RuSO [Pbca] by ML-r2SCAN+rVV10 -> cohesive energy 5.1 eV/atom
As13S27 [Cmc21] by ML-r2SCAN+rVV10 -> cohesive energy 3.2 eV/atom
Zr3TeS2 [P-62m] by ML-r²SCAN -> cohesive energy 5.7 eV/atom
SrMn3FeAsP2 [I-4m2] by ML-r²SCAN -> cohesive energy 3.9 eV/atom
titanium tin antimonide (Ti8Sn2Sb) [C2/m] by ML-r²SCAN -> cohesive energy 4.5 eV/atom
Th8Ge3AsTe3 [R-3m] by ML-r2SCAN+rVV10 -> cohesive energy 6.0 eV/atom
ZnAl5 intermetallic [P6/mmm] by ML-r2SCAN+rVV10 -> cohesive energy 3.3 eV/atom
calcium scandium nitride (CaSc2N2) [I4/mmm] by ML-r²SCAN -> cohesive energy 5.5 eV/atom
CaMg5Ag2TeWSe8 [P4/n] by ML-r²SCAN -> cohesive energy 3.6 eV/atom
aluminum titanium nitride (AlTi3N4) [Immm] by ML-r²SCAN -> cohesive energy 6.4 eV/atom
LiSc2Br8 [C2/m] by ML-r2SCAN+rVV10 -> cohesive energy 3.6 eV/atom
HfTi6Sn6 [P6/mmm] by ML-r²SCAN -> cohesive energy 4.6 eV/atom
Sc5CF8 [C2/m] by ML-r²SCAN -> cohesive energy 5.8 eV/atom
copper zirconium sulfide (CuZrS2) [P63/mmc] by ML-r²SCAN -> cohesive energy 5.1 eV/atom
Si13H13F3O3S [Cc] by ML-r2SCAN+rVV10 -> cohesive energy 4.0 eV/atom
Ra8S4Si3Bi [Pmm2] by ML-r²SCAN -> cohesive energy 3.8 eV/atom